Estimates for ideal, clean interfaces

indium monotelluride (111) (Fm-3m)/palladium diarsenide (111) (Pa-3) interface | ML-estimated r2SCAN+rVV10 | work of separation 1.45 J/m²
platinum(111) (Fm-3m)/FeCo(110) (Pm-3m) interface | ML-estimated r2SCAN+rVV10 | work of separation 4.72 J/m²
cesium lead bromide (110) (Pm-3m)/lead sulfide (100) (Fm-3m) interface | ML-estimated r2SCAN+rVV10 | work of separation 0.22 J/m²
radium(110) (Im-3m)/TbHg(111) (Pm-3m) interface | ML-estimated r2SCAN+rVV10 | work of separation 1.26 J/m²
TaRu(111) (P4/mmm)/magnesium bromide (0001) (P-3m1) interface | ML-estimated r2SCAN+rVV10 (remark: this method failed a lab check: work of separation) | work of separation 0.42 J/m²
CoPt(101) (P4/mmm)/SrGa4(112) (I4/mmm) interface | ML-estimated r2SCAN+rVV10 | work of separation 2.69 J/m²
P6/mmm VB2(10-12) on Fm-3m PbTe(111) | ML-estimated r2SCAN+rVV10 (remark: this method failed a lab check: work of separation) | work of separation 1.68 J/m²
niobium-tin(110) (Pm-3n)/calcium(111) (Fm-3m) interface | ML-estimated r2SCAN+rVV10 | work of separation 2.01 J/m²
niobium arsenide (001) (I41md)/scandium niobate (11-1) (P2/c) interface | ML-estimated r2SCAN+rVV10 (remark: this method failed a lab check: work of separation) | work of separation 2.63 J/m²
Cmcm Pd3S(001) on P4/mmm MnIr(101) | ML-estimated r2SCAN+rVV10 | work of separation 3.08 J/m²
Cr3C(001) (Pnma)/cadmium chloride (0001) (R-3m) interface | ML-estimated r2SCAN+rVV10 (remark: this method failed a lab check: work of separation) | work of separation 0.94 J/m²
gadolinium aluminate (001) (Pnma)/ScNiSb(110) (F-43m) interface | ML-estimated r2SCAN+rVV10 | work of separation 1.18 J/m²
tantalum diboride (10-11) (P6/mmm)/SrAg5(10-10) (P6/mmm) interface | ML-estimated r2SCAN+rVV10 | work of separation 1.86 J/m²
diyttrium carbide (0001) (R-3m)/Nb5Se4(110) (I4/m) interface | ML-estimated r2SCAN+rVV10 | work of separation 1.93 J/m²
film of CuAu(101) on zirconium carbide (110) | ML-estimated r2SCAN+rVV10 (remark: this method has passed no lab check, and failed one on pairs that react) | work of separation 3.49 J/m²
TaMoN(001) (P4/nmm)/CuMnAs(001) (P4/nmm) interface | ML-estimated r2SCAN+rVV10 | work of separation 1.99 J/m²